Learned estimates of DFT results for materials that may not exist.

| crystal | symmetry | method | result |
|---|---|---|---|
| monoclinic Hf3Mg4Zn2 | C2/m | ML-r2SCAN | bare plasma frequency ωpl 3.3 eV |
| Ti3InGa3 | C2/m | ML-r2SCAN | bare plasma frequency ωpl 1.9 eV |
| tetragonal Ca4YAg5 | P4/mmm | ML-r2SCAN | bare plasma frequency ωpl 5.3 eV |
| trigonal Y6C2AsS3 | P3m1 | ML-r2SCAN | Drude plasma frequency calculated with r2SCAN 2.7 eV |
| rhombohedral ZrNi6Pt2Se12 | R-3m | ML-r2SCAN | bare plasma frequency ωpl 1.8 eV |
| tetragonal MgHf4Rh5 | P4/mmm | ML-r2SCAN | bare plasma frequency ωpl 4.8 eV |
| monoclinic Nb2MoAs6 | C2/m | ML-r2SCAN+rVV10 | bare plasma frequency ωpl 2.3 eV |
| rhombohedral Ba2Mg15Zn2 | R-3m | ML-r2SCAN | bare plasma frequency ωpl 3.2 eV |